Neural-network predictions (not first-principles results):

crystal & space group & system & method & result \\
\hline
triclinic Cd$_{4}$Si$_{3}$GeP$_{8}$ & P$\bar{1}$, #2 & temperature: 300 & ML-r²SCAN & average lattice thermal conductivity κ$_{L}$ at 300 K without isotope scattering (Boltzmann transport equation, r2SCAN) 8.8 W/mK \\
orthorhombic ZnMgGeO$_{4}$ & Imma, #74 & calculated at 300 K & ML-r2SCAN+U & κ$_{L}$ (isotopically pure) 19.9 W/mK \\
orthorhombic Cr$_{4}$CoCdO$_{8}$ & Fddd, #70 & calculated at 300 K & ML-r2SCAN+U & κ$_{L}$ (isotopically pure) 18.2 W/mK \\
kesterite SnZnCuAgSe$_{4}$ & - & calculated at 300 K & ML-r2SCAN+rVV10 & κ$_{L}$ (isotopically pure) 1.95 W/mK \\
MgIn6Ga2RuO16 & I41md & at 300 K & ML-r2SCAN+U & κ$_{L}$ (isotopically pure) 4.3 W/mK \\
tetragonal ordered Mg$_{0.5}$Cd$_{0.5}$O & P$\bar{4}$m2, #115 & temperature: 300 & ML-r2SCAN+rVV10 & average lattice thermal conductivity κ$_{L}$ at 300 K without isotope scattering (Boltzmann transport equation, r2SCAN) 21.9 W/mK \\
La5InS8 & I-4 & at 300 K & ML-r²SCAN & κ$_{L}$ (isotopically pure) 1.10 W/mK \\
InSbO4 & P2/c & temperature: 300 & ML-r²SCAN & average lattice thermal conductivity κ$_{L}$ at 300 K without isotope scattering (Boltzmann transport equation, r2SCAN) 17.5 W/mK \\
orthorhombic Mg$_{2}$Sr$_{14}$Si$_{7}$GeO$_{32}$ & Imma, #74 & - & ML-r²SCAN & average lattice thermal conductivity κ$_{L}$ at 300 K without isotope scattering (Boltzmann transport equation, r2SCAN) 1.72 W/mK \\
monoclinic YCa$_{5}$BN$_{6}$ & Cm, #8 & calculated at 300 K & ML-r²SCAN & κ$_{L}$ (isotopically pure) 4.0 W/mK \\
orthorhombic Cs$_{2}$P$_{2}$ & Immm, #71 & calculated at 300 K & ML-r2SCAN+rVV10 & κ$_{L}$ (isotopically pure) 0.74 W/mK \\
orthorhombic Zn$_{6}$Si$_{5}$S$_{10}$ & Pmc2$_{1}$, #26 & calculated at 300 K & ML-r2SCAN+rVV10 & κ$_{L}$ (isotopically pure) 9.9 W/mK \\
ErAgSeS & P21 & at 300 K & ML-r²SCAN & κ$_{L}$ (isotopically pure) 1.15 W/mK \\
monoclinic Si$_{2}$HfO$_{6}$ & C2/m, #12 & calculated at 300 K & ML-r2SCAN+rVV10 & κ$_{L}$ (isotopically pure) 11.0 W/mK \\
monoclinic Sn$_{2}$Mg$_{2}$RbCs$_{3}$ & C2, #5 & temperature: 300 & ML-r2SCAN+rVV10 & average lattice thermal conductivity κ$_{L}$ at 300 K without isotope scattering (Boltzmann transport equation, r2SCAN) 0.37 W/mK \\
triclinic Mo$_{2}$BaO$_{6}$ & P$\bar{1}$, #2 & calculated at 300 K & ML-r²SCAN & κ$_{L}$ (isotopically pure) 3.3 W/mK \\
orthorhombic Mo$_{2}$SmTlO$_{8}$ & Pbcn, #60 & - & ML-r²SCAN & average lattice thermal conductivity κ$_{L}$ at 300 K without isotope scattering (Boltzmann transport equation, r2SCAN) 0.87 W/mK \\
monoclinic AuHfYBaS$_{5}$ & P2$_{1}$/m, #11 & temperature: 300 & ML-r2SCAN+rVV10 & average lattice thermal conductivity κ$_{L}$ at 300 K without isotope scattering (Boltzmann transport equation, r2SCAN) 1.41 W/mK \\
Rb2NaInSb2 & Cmce & - & ML-r2SCAN+rVV10 & average lattice thermal conductivity κ$_{L}$ at 300 K without isotope scattering (Boltzmann transport equation, r2SCAN) 1.19 W/mK \\
trigonal CoZn$_{4}$O$_{5}$ & P3m1, #156 & calculated at 300 K & ML-r2SCAN+U & κ$_{L}$ (isotopically pure) 38 W/mK \\
tetragonal ordered CdS$_{0.5}$Te$_{0.5}$ & I$\bar{4}$2d, #122 & temperature: 300 & ML-r²SCAN & average lattice thermal conductivity κ$_{L}$ at 300 K without isotope scattering (Boltzmann transport equation, r2SCAN) 4.4 W/mK \\
orthorhombic Be$_{2}$SiGeP$_{4}$ & Pmn2$_{1}$, #31 & - & ML-r²SCAN & average lattice thermal conductivity κ$_{L}$ at 300 K without isotope scattering (Boltzmann transport equation, r2SCAN) 74 W/mK \\
tetragonal lithium aluminate & P$\bar{4}$m2, #115 & - & ML-r2SCAN+rVV10 & average lattice thermal conductivity κ$_{L}$ at 300 K without isotope scattering (Boltzmann transport equation, r2SCAN) 61 W/mK \\
triclinic C$_{12}$H$_{18}$O$_{2}$S & P$\bar{1}$, #2 & - & ML-r²SCAN & average lattice thermal conductivity κ$_{L}$ at 300 K without isotope scattering (Boltzmann transport equation, r2SCAN) 1.47 W/mK \\
monoclinic ordered AlAs$_{0.5}$P$_{0.5}$ & C2, #5 & calculated at 300 K & ML-r²SCAN & κ$_{L}$ (isotopically pure) 47 W/mK \\
rhombohedral gadolinium aluminate & R3c, #161 & - & ML-r²SCAN & average lattice thermal conductivity κ$_{L}$ at 300 K without isotope scattering (Boltzmann transport equation, r2SCAN) 7.9 W/mK \\
monoclinic SeSnO$_{4}$ & C2/m, #12 & calculated at 300 K & ML-r2SCAN+U & κ$_{L}$ (isotopically pure) 6.2 W/mK \\
KYTe2 & R-3m & - & ML-r2SCAN+rVV10 & average lattice thermal conductivity κ$_{L}$ at 300 K without isotope scattering (Boltzmann transport equation, r2SCAN) 3.5 W/mK \\
IrGeMoO6 & P1 & at 300 K & ML-r2SCAN+U & κ$_{L}$ (isotopically pure) 21.5 W/mK \\
rhombohedral Sr$_{6}$P$_{3}$N & R$\bar{3}$, #148 & calculated at 300 K & ML-r2SCAN+rVV10 & κ$_{L}$ (isotopically pure) 2.56 W/mK \\
CuPoO3 & Pbca & temperature: 300 & ML-r2SCAN+rVV10 & average lattice thermal conductivity κ$_{L}$ at 300 K without isotope scattering (Boltzmann transport equation, r2SCAN) 3.8 W/mK \\
rhombohedral ZnSiTe$_{3}$ & R$\bar{3}$, #148 & temperature: 300 & ML-r2SCAN+rVV10 & average lattice thermal conductivity κ$_{L}$ at 300 K without isotope scattering (Boltzmann transport equation, r2SCAN) 1.22 W/mK \\